Output of a DFT surrogate for known or invented materials (not simulated directly)

LiAlSi(110)/BaNiO3(10-10) interface by ML-r2SCAN+rVV10 (remark: this method failed a lab check) => W_sep 1.62 J/m^2